Estimates from a network trained on simulations for real and hypothetical materials (not calculations):

[ML-DFT-r2SCAN] CuLaO16Pu2Te4 (space group P2/c): predicted bandgap energy = 0.6 eV
[ML-DFT-HSE06] ZnH2Se2O8 (space group P21/c), (100) surface, from the bulk band edges: ionization potential (IP) = 9.7 eV
[ML-DFT-r2SCAN] AgCr5S8(001) surface (space group P21/m), from the bulk band edges: ionization potential (IP) = 4.7 eV
[ML-DFT-r2SCAN] Bi3In5O12 (space group Ia-3d), neutral O vacancy, O-rich: energy of formation = 3.5 eV